Estimated by a model fitted to DFT

## Ge(100) deposited on orthorhombic SrZrO3(001)
ML-estimated r2SCAN+rVV10 results
separation work: 1.2 J/m^2

## Fe(111) deposited on RbHoO2(0001)
ML-estimated r2SCAN+rVV10 results
remark: this method failed a lab check: work of separation
separation work: 0.3 J/m^2

## ZnF2(100) deposited on SrIn2O4(001)
ML-estimated r2SCAN+rVV10 results
separation work: 1.9 J/m^2

## Sn(100) deposited on Ba2MgWO6(111)
ML-estimated r2SCAN+rVV10 results
remark: this method failed a lab check: work of separation
separation work: 0.8 J/m^2

## Cu2GeTe3(010) deposited on β-Co(111)
ML-estimated r2SCAN+rVV10 results
separation work: 1.7 J/m^2

## TaO2(100) deposited on PtS(101)
ML-estimated r2SCAN+rVV10 results
remark: this method failed a lab check: work of separation
separation work: 0.9 J/m^2

## Nb(111) deposited on LiO(10-10)
ML-estimated r2SCAN+rVV10 results
remark: this method failed a lab check: work of separation
separation work: 5.5 J/m^2

## CuAl(001) deposited on KBiS2(10-14)
ML-estimated r2SCAN+rVV10 results
remark: this method failed a lab check: work of separation
separation work: 1.2 J/m^2

## PtCoO2(0001) deposited on PbBr2(100)
ML-estimated r2SCAN+rVV10 results
remark: this method failed a lab check: work of separation
separation work: 1.7 J/m^2

## Cmcm Nb2B3(010) on I-42d AgAlS2(110)
ML-estimated r2SCAN+rVV10 results
remark: this method failed a lab check: work of separation
separation work: 2.2 J/m^2

## NaCl(110) deposited on Ba3P2O8(0001)
ML-estimated r2SCAN+rVV10 results
separation work: 0.4 J/m^2

## Ag3Sn(100) deposited on hexagonal MoTe2(0001)
ML-estimated r2SCAN+rVV10 results
remark: this method failed a lab check: work of separation
separation work: 0.6 J/m^2